Surrogate-model predictions

- tetragonal CuAu (101) grown on fcc Au (111): estimated r2SCAN+rVV10 work of separation 2.48 J/m²
- tetragonal CuMnAs (100) grown on orthorhombic Zr₃AlN (001): estimated r2SCAN+rVV10 work of separation 2.76 J/m²
- F-43m ZnTe(100) on R-3c LaAlO3(01-12): estimated r2SCAN+rVV10 work of separation 0.85 J/m²
- Im-3m Na(110) on Fm-3m BaSe(100): estimated r2SCAN+rVV10 (remark: this method failed a lab check: work of separation) work of separation 0.29 J/m²
- monoclinic Zn₂V₂O₇ (111) grown on chalcopyrite CaGeN₂ (110): estimated r2SCAN+rVV10 work of separation 1.35 J/m²
- γ′-Cu₃Al (100) grown on hexagonal LaCu₂ (101̄1): estimated r2SCAN+rVV10 work of separation 2.47 J/m²
- orthorhombic W₂C (111) grown on cubic MgPd (110): estimated r2SCAN+rVV10 work of separation 3.05 J/m²
- cubic PtAl (110) grown on CdSb-type ZnAs (100): estimated r2SCAN+rVV10 (remark: this method failed a lab check: work of separation) work of separation 1.82 J/m²
- tetragonal HfH₂ (101) grown on orthorhombic AuSn₄ (001): estimated r2SCAN+rVV10 work of separation 1.45 J/m²
- orthorhombic CaTi₂O₄ (001) grown on rhombohedral RbHoS₂ (101̄4): estimated r2SCAN+rVV10 (remark: this method failed a lab check: work of separation) work of separation 1.07 J/m²
- trigonal HfTe₂ (0001) grown on monoclinic PbTi₃O₇ (001): estimated r2SCAN+rVV10 (remark: this method failed a lab check: work of separation) work of separation 0.46 J/m²
- cubic ZrN (100) grown on orthorhombic Ti₆Ge₅ (110): estimated r2SCAN+rVV10 work of separation 2.2 J/m²
- orthorhombic Y₃TaO₇ (100) grown on γ-Sr₂GeSe₄ (010): estimated r2SCAN+rVV10 work of separation 1.32 J/m²
- orthorhombic perovskite-structured LaInO₃ (100) covered by Au (111): estimated r2SCAN+rVV10 (remark: this method failed a lab check: a work of adhesion's change between two substrates) work of separation 0.94 J/m²
- P3121 BeF2(10-11) on Fm-3m ThO2(110): estimated r2SCAN+rVV10 work of separation 0.96 J/m²
- Cmcm Fe3Al2Si4(010) on I4/mmm Th2N2Te(103): estimated r2SCAN+rVV10 (remark: this method failed a lab check: work of separation) work of separation 1.71 J/m²
- cubic NbC (100) grown on cubic BaSnO₃ (100): estimated r2SCAN+rVV10 (remark: this method failed a lab check: work of separation) work of separation 1.6 J/m²
- tetragonal Sr₃Ti₂O₇ (001) grown on monoclinic Te₂O₅ (001): estimated r2SCAN+rVV10 work of separation 0.52 J/m²
- Fm-3m NaCl(110) on Fd-3m Bi2Sn2O7(110): estimated r2SCAN+rVV10 work of separation 0.44 J/m²
- tetragonal SrMoO₄ (001) grown on fluorite-type HgF₂ (100): estimated r2SCAN+rVV10 work of separation 1.41 J/m²
- P63/mmc Sr(10-11) on I41/amd Mg2NF(001): estimated r2SCAN+rVV10 (remark: this method failed a lab check: work of separation) work of separation 0.86 J/m²
- hexagonal NiSb (101̄1) grown on pyrite-type RuSe₂ (100): estimated r2SCAN+rVV10 (remark: this method failed a lab check: work of separation) work of separation 1.57 J/m²
- orthorhombic CsPbBr₃ (010) grown on orthorhombic KNbO₃ (100): estimated r2SCAN+rVV10 work of separation 0.56 J/m²
- C2/c Pd5B2(100) on P63/mmc Ti(10-10): estimated r2SCAN+rVV10 work of separation 4.45 J/m²